Estimated by a model fitted to DFT

formula; theory; remark; work of separation W_sep [J/m²]
Cmcm TaB(111) on a F-43m AlSb(110) substrate; ML-predicted r2SCAN+rVV10; this method failed a lab check: work of separation; 2.1
P4/mbm V3B2(100) on a Fddd TiSi2(111) substrate; ML-predicted r2SCAN+rVV10; -; 4.5
Cmcm TiSi2(010) on P63/mmc Co(0001); ML-predicted r2SCAN+rVV10; -; 4.6
R-3c LaCuO3(11-20) on a P-43m Cu3TaS4(110) substrate; ML-predicted r2SCAN+rVV10; this method failed a lab check: work of separation; 1.3
Fm-3m Ir(111) on P4/nmm AgLaOS(102); ML-predicted r2SCAN+rVV10; this method failed a lab check: work of separation; 1.8
Pnma Ni2Si(100) on a R-3m KSmS2(0001) substrate; ML-predicted r2SCAN+rVV10; this method failed a lab check: work of separation; 0.4
Pnma Ca3SiO(100) on a Pbcn AlTaO4(010) substrate; ML-predicted r2SCAN+rVV10; -; 1.2
R-3 SbI3(0001) on a Fm-3m LiI(111) substrate; ML-predicted r2SCAN+rVV10; -; 0.3
P63cm YInO3(10-10) on I-42m Cu2CdGeTe4(001); ML-predicted r2SCAN+rVV10; -; 0.8
P6/mmm YSi2(11-20) on a Fddd InOF(011) substrate; ML-predicted r2SCAN+rVV10; this method failed a lab check: work of separation; 1.1
Im-3m Ta(100) on an Ibam V6Si5(110) substrate; ML-predicted r2SCAN+rVV10; -; 4.9
Pca21 ZrO2(100) on an I4/mmm Sr4As2O(001) substrate; ML-predicted r2SCAN+rVV10; -; 1.3
P63/mmc Ti3AlC2(0001) on Fm-3m SrSe(100); ML-predicted r2SCAN+rVV10; this method failed a lab check: work of separation; 1.3
R-3m RbSmO2(10-14) on a Pn-3m Cu2O(110) substrate; ML-predicted r2SCAN+rVV10; -; 1.3
Im-3m Nb(110) on a Pnnm PtO2(100) substrate; ML-predicted r2SCAN+rVV10; this method failed a lab check: work of separation; 5.6
P-3m1 Ti2O(01-11) on a Fm-3m Ir(111) substrate; ML-predicted r2SCAN+rVV10; -; 5.4
Pt(001) on an ilmenite-type ZnTiO3(10−14) substrate; ML-predicted r2SCAN+rVV10; this method failed a lab check: a work of adhesion's change between two substrates; 1.3
Pm-3m TmIn3(100) on a Pnma NiSi(001) substrate; ML-predicted r2SCAN+rVV10; -; 2.4
R-3m PdCoO2(01-12) on P21/c Bi2O3(010); ML-predicted r2SCAN+rVV10; this method failed a lab check: work of separation; 0.5
Pm-3m LaMg(100) on a Pm-3m NbRh3(111) substrate; ML-predicted r2SCAN+rVV10; -; 3.3
P4/mmm NbIr(100) on a P4mm BaTiO3(100) substrate; ML-predicted r2SCAN+rVV10; this method failed a lab check: work of separation; 3.2
Fm-3m Au(100) on F-43m CuI(100); ML-predicted r2SCAN+rVV10; this method failed a lab check: work of separation; 1
P-3m1 SrMg2As2(10-11) on a R-3m Ba2NF(0001) substrate; ML-predicted r2SCAN+rVV10; -; 0.8
Fm-3m TaN(100) on Im-3m Mo(110); ML-predicted r2SCAN+rVV10; -; 4